Note: every value here is a machine-learned estimate of the named method's result; none was calculated or measured. Some random noise has been added.

Entry for C on the O sublattice next to a single Mo atom replacing Ti in anatase TiO2 (remark: all defects neutral): ML-HSE06 defect-pair binding energy = 1.7 eV.
For the Al_Si substitutional defect and substitutional Ru on the Si site in adjacent positions in the Si2N2O lattice, the defect binding energy (pair and separate parts all uncharged, positive means bound) at the ML-HSE06 level of theory is 1.88 eV.
The table lists the ML-HSE06 pair binding strength (energy by which the neutral pair lies below its separate neutral constituents) for one As atom in place of a host O atom with Li on the Zn sublattice as its nearest neighbour in ZnO (P63mc) as 0.6 eV.
Based on ML-HSE06, the pairwise binding energy for the Al_Ti substitutional defect next to the P-on-O substitution in rutile TiO2 (remark: all defects neutral) is estimated at about 3.1 eV.
For a system consisting of a pair of adjacent defects in zinc-blende GaSb comprising Mg occupying one Ga site and the Cl_Sb substitutional defect, the ML-HSE06 neutral-pair binding energy is 1.8 eV.
If you need the pair binding strength (energy by which the neutral pair lies below its separate neutral constituents) for an extra Zn atom on the monolayer as a nearest neighbour of an adsorbed Zr atom in monolayer MoTe2, ML-HSE06 gives -0.28 eV.
As for zinc-blende ZnTe containing N substituting for Te and an extra Fe atom between lattice sites as nearest neighbours, the neutral-pair binding energy with ML-HSE06 comes out at 2.4 eV.
